Estimates for ideal, clean interfaces

F-43m Li2AgSb(110) on Pn-3m SiC2N4(110) by ML-r2SCAN+rVV10 → interfacial work of separation 0.79 J/m^2
Ba2ZnSb2(010) covered by Mo3Te4(10-11) by ML-r2SCAN+rVV10 (remark: this method failed a lab check: work of separation) → interfacial work of separation 0.87 J/m^2
CaCd2Sb2(10-11) covered by BaPd(010) by ML-r2SCAN+rVV10 (remark: this method failed a lab check: work of separation) → interfacial work of separation 0.96 J/m^2
CuAu(101)/Co-terminated cobalt monosilicide (111) interface by ML-r2SCAN+rVV10 (remark: this method has passed no lab check, and failed one on pairs that react) → interfacial work of separation 2.55 J/m^2
FeNi(101) covered by hafnium carbide (100) by ML-r2SCAN+rVV10 → interfacial work of separation 3.05 J/m^2
PaIr3(100) covered by niobium(100) by ML-r2SCAN+rVV10 → interfacial work of separation 5.62 J/m^2
CsAuCl3(001) covered by lithium nitride (10-10) by ML-r2SCAN+rVV10 → interfacial work of separation 0.61 J/m^2
LiPb(11-20) covered by chromium(100) by ML-r2SCAN+rVV10 → interfacial work of separation 1.85 J/m^2
Fdd2 Sr3As4(010) on P-3m1 TiS2(0001) by ML-r2SCAN+rVV10 → interfacial work of separation 0.78 J/m^2
MgAu(110) covered by titanium digermanide (111) by ML-r2SCAN+rVV10 → interfacial work of separation 1.48 J/m^2
C2/c Nb2O5(001) on F-43m ThNiSn(110) by ML-r2SCAN+rVV10 → interfacial work of separation 1.95 J/m^2
Y2BiO2(103) covered by iridium(110) by ML-r2SCAN+rVV10 → interfacial work of separation 2.67 J/m^2
tricalcium tungstate (10-1) covered by magnesium(10-11) by ML-r2SCAN+rVV10 (remark: this method failed a lab check: work of separation) → interfacial work of separation 1.35 J/m^2
Cmcm YSi(010) on Pm-3m NbO(110) by ML-r2SCAN+rVV10 → interfacial work of separation 1.99 J/m^2
Fm-3m ThSe(100) on Pm-3m HfRu(100) by ML-r2SCAN+rVV10 → interfacial work of separation 3.14 J/m^2
Pnnm In4Te3(010) on I-42d CuInTe2(110) by ML-r2SCAN+rVV10 → interfacial work of separation 0.38 J/m^2